Properties predicted by machine learning for materials that may not exist (not simulated directly)

Q: What does ML-DFT (r2SCAN) give for the (010) surface plane of lanthanum tin germanide La5Sn2Ge in Pbam, No. 55?
A: The surface energy is 0.86 J/m2.

Task: estimate the ML-DFT (r2SCAN) result for the (010) surface plane of calcium yttrium copper germanide Ca6YCu7Ge10 in C2/m, No. 12.
Answer: surface energy 1.09 J/m2

Q: What does ML-DFT (r2SCAN) give for the (10-10) surface plane of La-Rh-Pd-In compound LaRhPdIn in P-3m1, No. 164?
A: The surface energy is 1.19 J/m2.

Q: What does ML-DFT (r2SCAN) give for the (20-1) surface plane of La8LuY7SbAsSe12S8Br2 in P1, No. 1?
A: The surface energy is 0.60 J/m2.